{"formula": "Sc₂AlWO₆", "sg": "R3", "xc": "ML-HSE", "estimated VBM–CBM gap [eV]": 2.76}
{"formula": "Cu₅GaO₄", "sg": "Cmce", "xc": "ML-HSE", "estimated VBM–CBM gap [eV]": 1.80}
{"formula": "InAgW2O8", "sg": "I-4", "xc": "ML-HSE", "estimated VBM–CBM gap [eV]": 3.44}
{"formula": "C₂₁H₁₄O₂S", "sg": "P1", "xc": "ML-HSE", "estimated VBM–CBM gap [eV]": 3.01}